Estimated by a model fitted to DFT

compound & symmetry & case & functional & remark & result \\
\hline
zinc-blende GaP & F-43m & Cl on P's site next to a vacancy of P & ML-predicted hybrid DFT (HSE06) & shallow levels aren't counted & transition level ε(0/−) measured from the VBM 1.52 eV \\
β-silicon nitride & - & C_Si–P_N complex & surrogate hybrid DFT (HSE06) & - & association energy (> 0 is attractive) for (C_Si–P_N)[2−] formed from C_Si[2−] + P_N[0] 2.49 eV \\
alpha-quartz germanium dioxide & P3₁21 & Al_Ge–Beᵢ complex & surrogate hybrid DFT (HSE06) & - & association energy (> 0 is attractive) for Fermi energy at the conduction band edge 0.51 eV \\
B1 magnesium oxide & - & K_Mg–Liᵢ complex & ML-hybrid DFT (HSE06) & - & association energy (> 0 is attractive) for neutral defects 6.31 eV \\
monoclinic HfO2 & P21/c & La on Hf's site next to interstitial O & surrogate hybrid DFT (HSE06) & shallow levels aren't counted & transition level ε(−/3−) measured from the VBM 2.69 eV \\
bixbyite In2O3 & Ia-3 & Br on O's site next to Mg on In's site & surrogate hybrid DFT (HSE06) & - & association energy (> 0 is attractive) for (Br_O–Mg_In)[0] formed from Br_O[+] + Mg_In[−] 0.88 eV \\
sphalerite-type cadmium telluride & - & O_Te–Hᵢ complex & estimated hybrid DFT (HSE06) & - & association energy (> 0 is attractive) for neutral defects 0.86 eV \\
B4 zinc oxide & - & Sr_Zn–Ti_Zn complex & estimated hybrid DFT (HSE06) & shallow levels aren't counted & transition level ε(2+/+) measured down from the CBM 0.16 eV \\
cubic diamond (carbon) & - & Se_C–V_C complex & ML-estimated hybrid DFT (HSE06) & - & association energy (> 0 is attractive) for (Se_C–V_C)[2−] formed from Se_C[0] + V_C[2−] 9.29 eV \\
W (tungsten) & Im3̄m & migration of the S_W–V_W pair, bcc & ML-DFT (r2SCAN) & - & migration barrier 1.9 eV \\
monoclinic zirconia & - & As_O–Be_Zr complex & ML-estimated hybrid DFT (HSE06) & - & association energy (> 0 is attractive) for (As_O–Be_Zr)[−] formed from As_O[+] + Be_Zr[2−] 2.24 eV \\
rutile titanium dioxide & - & Sr_Ti–Cuᵢ complex & ML-hybrid DFT (HSE06) & shallow levels aren't counted & transition level ε(−/2−) measured from the VBM 3.24 eV \\